Estimated by a model fitted to DFT

orthorhombic Sr₃GeO(100) with an orthorhombic BaI₂(101) overlayer was studied in ML-predicted r²SCAN+rVV10, where its work of separation equals 0.76 J/m². the NaCl(001) (rock salt structure)/Sr(111) interface was studied in ML-predicted r²SCAN+rVV10 (remark: this method failed a lab check: a work of adhesion's change between two substrates), where its work of separation equals 0.29 J/m². Within ML-predicted r²SCAN+rVV10, zircon-type TbVO₄(100) with an orthorhombic SrSn(001) overlayer (remark: this method failed a lab check: work of separation) is found to have a work of separation of 0.86 J/m². the SiO₂(100) (rutile structure)/CuAu(101) interface was studied in ML-predicted r²SCAN+rVV10 (remark: this method failed a lab check: a work of adhesion's change between two substrates), where its work of separation equals 0.44 J/m². monoclinic Ag₂ZnSiO₄(010) with an orthorhombic Gd₃GaO₆(110) overlayer was studied in ML-predicted r²SCAN+rVV10, where its work of separation equals 1.83 J/m². Within ML-predicted r²SCAN+rVV10, tetragonal MoO₂(100) with an orthorhombic HfSi(210) overlayer is found to have a work of separation of 1.91 J/m². Within ML-predicted r²SCAN+rVV10, zircon-type NbBO₄(100) with an α-Ti₃AlC₂(0001) overlayer (remark: this method failed a lab check: work of separation) is found to have a work of separation of 3.62 J/m². P4/mmm TiAlN2(001) [rock salt (100)] on Cmcm TaB(010) was studied in ML-predicted r²SCAN+rVV10, where its work of separation equals 3.48 J/m². Within ML-predicted r²SCAN+rVV10, Pnma PtSi(100) on R-3m NaInSe2(01-12) (remark: this method failed a lab check: work of separation) is found to have a work of separation of 0.96 J/m². hexagonal NbB₂(10-11) with a cubic LaZn(110) overlayer was studied in ML-predicted r²SCAN+rVV10, where its work of separation equals 2.59 J/m². monoclinic ZnSiO₃(100) with a monoclinic HfSe₃(001) overlayer was studied in ML-predicted r²SCAN+rVV10, where its work of separation equals 0.41 J/m². Fm-3m Al(100) on Imm2 Cu2GeTe3(010) was studied in ML-predicted r²SCAN+rVV10, where its work of separation equals 0.98 J/m². Within ML-predicted r²SCAN+rVV10, tetragonal Bi₂O₂Te(112) with an antifluorite Ir₂P(111) overlayer (remark: this method failed a lab check: work of separation) is found to have a work of separation of 1.46 J/m². tetragonal ZnSnP₂(100) with a tetragonal SnF₄(001) overlayer was studied in ML-predicted r²SCAN+rVV10, where its work of separation equals 0.38 J/m². P-3m1 Sm2O2S(0001) on P-6m2 GaSe(0001) was studied in ML-predicted r²SCAN+rVV10, where its work of separation equals 0.43 J/m². Within ML-predicted r²SCAN+rVV10, rhombohedral RbSmSe₂(10-14) with a hexagonal FeSn(20-21) overlayer (remark: this method failed a lab check: work of separation) is found to have a work of separation of 0.75 J/m².